{"formula": "strontium iron bromide Sr2FeBr6", "sg": "P-31m", "xc": "ML-r2SCAN+U+rVV10", "electron eff. mass (ab plane) [m_0]": 21.3}
{"formula": "radium cadmium antimonide RaCd2Sb2", "sg": "P-3m1", "xc": "ML-r2SCAN+rVV10", "electron eff. mass (ab plane) [m_0]": 0.075}
{"formula": "magnesium zinc phosphide MgZn2P2", "sg": "P-3m1", "xc": "ML-r²SCAN", "electron eff. mass (ab plane) [m_0]": 0.243}
{"formula": "Li2LuVF6", "sg": "R3", "xc": "ML-r2SCAN+U", "electron eff. mass (ab plane) [m_0]": 1.60}
{"formula": "calcium arsenide Ca3As2", "sg": "P-3m1", "xc": "ML-r²SCAN", "electron eff. mass (ab plane) [m_0]": 0.73}
{"formula": "GeF4", "sg": "I4/mmm", "xc": "ML-r2SCAN+rVV10", "electron eff. mass (ab plane) [m_0]": 0.58}
{"formula": "CaLiB2O6", "sg": "R-3", "xc": "ML-r²SCAN", "electron eff. mass (ab plane) [m_0]": 4.9}
{"formula": "lead cadmium fluoride PbCd2F8", "sg": "I-42m", "xc": "ML-r²SCAN", "electron eff. mass (ab plane) [m_0]": 0.53}